Surrogate-model predictions

WP2 (021)/MgPd (111) junction by estimated r2SCAN+rVV10 -> W_sep 2.35 J m⁻²
CoAl (110)/Pd2B (110) junction by estimated r2SCAN+rVV10 -> W_sep 3.04 J m⁻²
Ir (110)/CuInSe2 (110) junction by estimated r2SCAN+rVV10 (remark: this method failed a lab check: work of separation) -> W_sep 2.56 J m⁻²
Ti2AlN (0001)/RbDyS2 (0001) junction by estimated r2SCAN+rVV10 (remark: this method failed a lab check: work of separation) -> W_sep 0.37 J m⁻²
LaGa2 (0001)/LaB6 (111) junction by estimated r2SCAN+rVV10 -> W_sep 1.72 J m⁻²
Ta3B2 (110)/PtAl (100) junction by estimated r2SCAN+rVV10 -> W_sep 3.82 J m⁻²
RuO2 (101)/CoSn2 (110) junction by estimated r2SCAN+rVV10 -> W_sep 1.9 J m⁻²
Im-3m Na(110) on Fm-3m NbC(100) by estimated r2SCAN+rVV10 -> W_sep 0.99 J m⁻²
W (110) coating on ZrO2 (210) (polar orthorhombic hafnia structure) by estimated r2SCAN+rVV10 (remark: this method failed a lab check: a work of adhesion's change between two substrates) -> W_sep 1.81 J m⁻²
Cu6Sn5 (100)/HfSe3 (10-1) junction by estimated r2SCAN+rVV10 (remark: this method failed a lab check: work of separation) -> W_sep 0.93 J m⁻²
Pd3Sn (110)/Fe (100) junction by estimated r2SCAN+rVV10 -> W_sep 3.54 J m⁻²
Hf (0001)/hexagonal CdSe (0001)B junction by estimated r2SCAN+rVV10 (remark: this method failed a lab check: work of separation) -> W_sep 2.82 J m⁻²
I-43m Pd16S7(110) on Pm-3n Nb3Te(110) by estimated r2SCAN+rVV10 -> W_sep 4.77 J m⁻²
PtAl (100)/SmRh (100) junction by estimated r2SCAN+rVV10 -> W_sep 3.76 J m⁻²
P63/mmc NbSe2(0001) on Im-3m W(111) by estimated r2SCAN+rVV10 -> W_sep 2.29 J m⁻²
Mg2V2O7 (001)/BaO2H2 (001) junction by estimated r2SCAN+rVV10 -> W_sep 1.22 J m⁻²